a-Te0.54Se0.26Si0.12Ga0.08 / ML-r²SCAN+D3 (remark: a learned potential made the glass) / formation energy: -0.12 eV/atom